Machine-learning estimates, not calculations

In0.5Ga0.5As, with In and Ga in alternate (001) planes (the real alloy is mostly random), +1 state of mobile interstitial Mn | ML-estimated HSE06 | activation energy for migration 0.38 eV
HfO2 [Pca21], Ca substituting for Hf immediately neighbouring the W-on-Hf substitution | ML-estimated HSE06 (remark: shallow levels aren't counted) | transition level below conduction band (-2/-3) 0.95 eV
rutile GeO2, carbon in place of one oxygen atom next to sulfur at an oxygen site | surrogate HSE06 | binding energy (positive if they attract) (C_O(+4) + S_O(+2) → C_O–S_O(+6)) 1.09 eV
beta-Ga2O3 [C2/m], Mg_Ga-Si_O pair | surrogate HSE06 | complex binding energy with E_F at the conduction band's bottom -1.2 eV
alpha-quartz SiO2, one Ga atom in place of a host O atom next to one Na atom in an interstitial position | surrogate HSE06 (remark: shallow levels aren't counted) | thermodynamic charge transition level (+1/0) from the valence band 3.16 eV
α-Al2O3, Ca_Al substitutional defect with B substituting for Al as its nearest neighbour | ML-estimated HSE06 | binding energy with pair and constituents neutral 1.07 eV
4H-SiC, Be_C-P_C pair | surrogate HSE06 | binding energy (positive if they attract) (Be_C(0) + P_C(+1) → Be_C–P_C(+1)) 0.51 eV
ZrO2 [P42/nmc], +2 state of mobile interstitial Co, tetragonal | ML-HSE06 | migration barrier 2.31 eV
zincite (ZnO), Sr_Zn-Te_O complex | ML-predicted HSE06 (remark: shallow levels aren't counted) | ε(+2/+1) above the valence band maximum 0.5 eV
Hf0.5Zr0.5O2 in hafnia's polar orthorhombic form, with Hf and Zr in alternate (001) planes, Cd_Zr-Ta_Hf pair | ML-estimated HSE06 (remark: shallow levels aren't counted) | ε(-1/-2) referenced to the valence band edge 4.98 eV
zinc-blende InP [F-43m], nearest-neighbour configuration of a single Cl atom replacing P and substitutional Ba on the In site | estimated HSE06 | neutral complex dissociation energy 1.89 eV
alpha-GaN, Hf on Ga's site next to a vacancy of N | ML-predicted HSE06 | binding energy (positive if they attract) (Hf_Ga(+1) + v_N(-1) → Hf_Ga–v_N(0)) 1.16 eV
c-Si, complex of the Cr interstitial and a single Te atom replacing Si at nearest-neighbour separation | ML-predicted HSE06 | energy lowering upon pairing, Te_Si(+1) + Cr_i(+1) → Te_Si–Cr_i(+2) 0.17 eV
diamond, Mo_C-V_C pair with charge -1 | ML-estimated r2SCAN | kinetic barrier to long-range diffusion 8.35 eV
bixbyite In2O3, Ca on In's site next to I on O's site | surrogate HSE06 | energy released by the reaction Ca_In(-1) + I_O(+1) → Ca_In–I_O(0) 0.72 eV
anatase TiO2 [I41/amd], complex of a Sn_Ti substitution and a vacant titanium site | ML-estimated HSE06 (remark: shallow levels aren't counted) | +1/0 charge-state transition energy above the VBM 0.86 eV
rhombohedral LaAlO3 [R-3c], single Be interstitial in the first coordination shell of the Li_i defect | ML-HSE06 | binding energy (positive if they attract) (Be_i(+2) + Li_i(+1) → Be_i–Li_i(+3)) -0.12 eV
zinc-blende GaAs, nearest-neighbour pair of an extra Mn atom between lattice sites and an extra N atom between lattice sites | ML-predicted HSE06 | binding energy (positive if they attract) (Mn_i(+2) + N_i(0) → Mn_i–N_i(+2)) 0.98 eV
wurtzite AlN [P63mc], C_i defect in the first coordination shell of Ca at a site normally held by Al | estimated HSE06 | complex binding energy for total charge +1 1.72 eV